Estimates, from a fitted model

# ML-estimated bulk modulus B [GPa]; ML-estimated fusion temperature [kelvin]; ML-estimated formation enthalpy [eV/atom]; ML-estimated maximum zone-centre phonon frequency [cm-1]; ML-estimated volume per atom V₀ [Å^3]
DyNO4 | 88 1200 -1.79 1347 12.06
Li23B6 | 21.8 740 -0.10 638 16.16
Mg14SBa11 | 20.8 890 -0.24 221 37.4
Br3CaClHg | 20.5 660 -1.49 275 30.6
InNdTe | 54 1600 -1.17 153 29.1
Bi3SeI | 34.2 760 -0.23 159 33.6
hexagonal LuZn4.8Sb0.2 (P6/mmm, hexagonal) | 86 1200 -0.34 242 17.05
Al0.21Ga0.79PO4 | 40.1 1200 -2.58 1204 12.77
MnSi2 | 152 1500 -0.28 482 12.21
NbFeS | 170 1800 -0.73 405 13.99
Co8N | 205 1500 0.00 524 10.64
CaP2O4 | 46.5 1000 -2.56 1072 14.00
Sc0.9Pd0.4F3.1 | 73 1300 -3.53 614 13.47
PrRhSb | 101 1700 -1.03 192 22.5
cubic Fe0.14Mn0.86 (Fm-3m, cubic) | 113 1400 -0.04 300 12.44
GdFe0.7Co0.3O2.968 | 174 1900 -2.77 666 11.50
Fm-3m GdO2 | 171 2400 -3.21 569 12.98
Pm-3m ScCr3C | 169 1800 -0.22 634 12.35
MnGe2 | 93 1000 -0.07 258 15.04
BiCoP | 122 1200 -0.21 401 17.44
monoclinic Bi2ClO (C2/m, monoclinic) | 48.8 800 -0.88 400 23.6
TiGe4Fe2 | 139 1300 -0.28 333 14.43
BaK5HO4 | 30.2 950 -1.68 1099 19.85
Nd0.8Ho0.2 | 34.6 1300 -0.06 123 33.1